1. Ru alloyed with Ti (T = 400 K): ML-r2SCAN free energy of solute segregation to grain boundaries -0.3 eV
2. Al4SrSe3O15 (space group R32): ML-r2SCAN valence-band hole effective mass 8 m0